Surrogate-model predictions

We ran surrogate r²SCAN+rVV10 on fcc platinum(111) grown on cubic Ta3Al2C(100) and found that its work of separation is 5.2 J/m².
When rhombohedral chromium germanium telluride (0001) grown on tetragonal lanthanum oxyfluoride (101) is calculated with surrogate r²SCAN+rVV10, the work of separation is 0.4 J/m².
When cubic LuRh2(111) grown on rock-salt protactinium nitride (111) is calculated with surrogate r²SCAN+rVV10, the work of separation is 5.2 J/m².
When C2/m Ni3Sn4(001) on Imm2 Cu2GeTe3(010) is calculated with surrogate r²SCAN+rVV10, the work of separation is 0.9 J/m².
When orthorhombic strontium hafnate (010) grown on tetragonal actinium oxychloride (001) is calculated with surrogate r²SCAN+rVV10, the work of separation is 0.8 J/m².
When P63/mmc Ho(10-11) on I4/mmm In(001) is calculated with surrogate r²SCAN+rVV10, the work of separation is 2.3 J/m².
When L-Mg2NF(101) grown on monoclinic vanadium pentoxide (001) is calculated with surrogate r²SCAN+rVV10, the work of separation is 0.8 J/m².
We ran surrogate r²SCAN+rVV10 on Fd-3m YNi2(110) on P63/mmc Co(0001) and found that its work of separation is 3.8 J/m².
We ran surrogate r²SCAN+rVV10 on hexagonal vanadium aluminum carbide (0001) grown on cubic calcium(111) and found that its work of separation is 2.4 J/m².
When cubic ytterbium(111) grown on cubic YPt3(111) is calculated with surrogate r²SCAN+rVV10, the work of separation is 3.1 J/m².
When Fm-3m Pd(111) on P21/m ZrTe3(001) is calculated with surrogate r²SCAN+rVV10, the work of separation is 1.7 J/m².
We ran surrogate r²SCAN+rVV10 on CsCl-type TmTl(111) grown on pyrite-type palladium diantimonide (111) and found that its work of separation is 2.7 J/m².
We ran surrogate r²SCAN+rVV10 on orthorhombic zinc silicon nitride (010) grown on monoclinic tantalum oxynitride (100) and found that its work of separation is 3 J/m².
We ran surrogate r²SCAN+rVV10 on monoclinic scandium tantalate (010) grown on orthorhombic antiperovskite Sr3SiO(010) and found that its work of separation is 1.5 J/m².
When orthorhombic yttrium monosilicide (010) grown on hexagonal carbon(0001) is calculated with surrogate r²SCAN+rVV10, the work of separation is 0.9 J/m².
We ran surrogate r²SCAN+rVV10 on an iron(110) coating on corundum-type alumina(11−20) (remark: this method failed a lab check: a work of adhesion's change between two substrates) and found that its work of separation is 2 J/m².